{"formula": "GeMoSe5", "sg": "#7", "xc": "ML-r2SCAN+rVV10", "hole effective mass mp* [m₀]": 2.02}
{"formula": "TlGaSe2", "sg": "P-4m2", "xc": "ML-HSE06 with spin-orbit coupling where it matters, averaged at 300 K, over all directions", "average hole effective mass (HSE06) [m₀]": 0.43}
{"formula": "sodium lead rhodium sulfide (NaPbRhS3)", "sg": "#11", "xc": "ML-r2SCAN+rVV10", "hole effective mass mp* [m₀]": 1.16}
{"formula": "strontium aluminum titanium sulfide (Sr2AlTiS5)", "sg": "#36", "xc": "ML-r²SCAN", "hole effective mass mp* [m₀]": 11.9}
{"formula": "Sr5As2O2", "sg": "#46", "xc": "ML-r2SCAN+rVV10, averaged at 300 K", "⟨mh*⟩ [m₀]": 0.84}
{"formula": "NaBi2Se3F", "sg": "P21/m", "xc": "ML-r²SCAN", "hole effective mass mp* [m₀]": 0.58}
{"formula": "potassium lithium gallium fluoride (K2LiGa3F12)", "sg": "#166", "xc": "ML-r²SCAN", "hole effective mass mp* [m₀]": 14.1}
{"formula": "VTe3H9F3", "sg": "#14", "xc": "ML-r2SCAN+U+rVV10", "hole effective mass mp* [m₀]": 6.2}
{"formula": "barium gallium antimonide (BaGaSb)", "sg": "#156", "xc": "ML-r2SCAN+rVV10", "hole effective mass mp* [m₀]": 0.257}
{"formula": "cesium yttrium copper bromide (Cs2YCuBr6)", "sg": "#225", "xc": "ML-r2SCAN+rVV10", "hole effective mass mp* [m₀]": 1.97}
{"formula": "C12H24B2I8GdNa5O21", "sg": "#155", "xc": "ML-r2SCAN+rVV10", "hole effective mass mp* [m₀]": 4.3}
{"formula": "CaGeTi2O6", "sg": "#160", "xc": "ML-r²SCAN", "hole effective mass mp* [m₀]": 1.97}